Surrogate-model predictions

compound & case & functional & result \\
\hline
monoclinic HfO2 & substitutional magnesium on the hafnium sublattice beside silver replacing a hafnium atom & ML-HSE06 & energy released by the reaction Ag_Hf(0) + Mg_Hf(+1) → Ag_Hf–Mg_Hf(+1) 0.86 eV \\
alpha-quartz SiO2 & B at a Si site next to substitutional Cu on the Si sublattice & estimated HSE06 & binding energy of the neutral pair 1.36 eV \\